At the ML-r²SCAN with HSE06 band edges level, a HfSn contact on GaN(0001) (remark: this method failed a lab check) shows a barrier height ΦBn of 0.4 eV.
At the ML-r²SCAN level, Ta6NbRu3 (P21/m, no. 11) shows a rigidity modulus of 101 GPa.